Machine-learning estimates, not calculations

With surrogate r²SCAN+rVV10, we obtain for orthorhombic Pd3B (110)/orthorhombic CaTi2O4 (001) a work of separation of 2.1 J/m².
With surrogate r²SCAN+rVV10, we obtain for tetragonal Ta3B2 (110)/CsCl-type YbPd (111) a work of separation of 3.3 J/m².
Calculations on tetragonal CuAl2 (101)/orthorhombic Pd2B (110) with surrogate r²SCAN+rVV10 yield a work of separation of 2.8 J/m².
With surrogate r²SCAN+rVV10, we obtain for hexagonal NbSi2 (0001)/hexagonal MoTe2 (0001) (remark: this method failed a lab check: work of separation) a work of separation of 0.9 J/m².
With surrogate r²SCAN+rVV10, we obtain for P63/mmc Nb2GaC(0001) on P-3m1 La2O3(0001) (remark: this method failed a lab check: work of separation) a work of separation of 2.1 J/m².
Calculations on defect chalcopyrite ZnAl2Te4 (100)/tetragonal Cu2CdSiTe4 (001) with surrogate r²SCAN+rVV10 yield a work of separation of 0.3 J/m².
Calculations on Fd-3m LiZn(100) on P4/mmm MnPt(001) with surrogate r²SCAN+rVV10 yield a work of separation of 2.7 J/m².
Calculations on Fm-3m NbC(100) on P-62m TaN(11-20) with surrogate r²SCAN+rVV10 yield a work of separation of 1.3 J/m².
With surrogate r²SCAN+rVV10, we obtain for cubic HfC (100)/orthorhombic CaTi2O4 (001) a work of separation of 1.3 J/m².
With surrogate r²SCAN+rVV10, we obtain for Fm-3m Ca(111) on Pm-3m Ni3Ge(111) a work of separation of 2.6 J/m².
Calculations on C2/m NbSb2(20-1) on Fd-3m YPt2(110) with surrogate r²SCAN+rVV10 yield a work of separation of 2.4 J/m².
Calculations on rhombohedral As (0001)/tetragonal Pt2Si (100) with surrogate r²SCAN+rVV10 yield a work of separation of 1.2 J/m².